Estimates, from a fitted model

Each compound, then its ML-estimated band gap [eV]
Li3AsSe4 1.84
CsLaS0.8Se1.2 3.33
Na2Ho4S7 2.98
K2.8Na0.2Sb 1.13
Ga1.9Cu0.1O3 [C2/m] 4.20
NaSb0.25V0.75S2 0.98
Sr2La2CoSe2O12 2.97
Ba5Al2In2SbClO13 3.79
Fe0.17ZrS0.1Se1.9 0.40
Cd0.15Hg0.85Te 0.14
Cs6Ba3Mg2Ge9Se26 2.33
Cu2ZnSn0.2Ge0.8S4 1.98
KZnBO3 4.12
W0.99Ta0.01S2 2.05
Al0.94In0.06N 5.33
Cs2AgAu0.7Bi0.3Br6 1.50
Ca2Si0.92Sn0.08S4 3.27
MgAg2GeS4 [I222] 2.70
Bi0.58CuSb0.42Se2 [Pnma] 0.79
S0.3Te0.7 0.98
YSeNO2 3.46
Ba0.97Hg0.03LaAgTe2Se 1.69
RbCoSe2O6 [P63mc] 3.62
Sr5Cr4Te4S7 [Imm2] 0.93
HZn2BF0.5Cl1.5O3 [R32] 6.17
NaYb(KS3)2 1.92
Na2ZnHfS4 2.73
La2MnNiS6 0.79
K6Mn3Tl4Te12 0.77
HfN0.9975P0.3325 1.28
KSc5Ti2O12 [Pbam] 3.70
Na4PbSe2.8S0.2 [P4/ncc] 1.87